Properties predicted by machine learning (not simulated directly).

When ordered MgSe₀.₂S₀.₈ (I4/m, no. 87) is calculated with ML-r2SCANh, the static permittivity is 15.

We ran ML-r²SCAN on Ca2ZnMoO6 (P21/c) and found that its electronic permittivity is 5.1.

When C₁₀CdF₁₁NO₈ (P1̄, no. 2) is calculated with ML-r2SCAN+rVV10, the bulk modulus is 15 GPa.

We ran ML-r2SCAN with HSE06 band edges on P on Si's site in Si (Cmcm) (remark: further charges may be stable) and found that its transition level above valence band (+1/0) is 1.0 eV.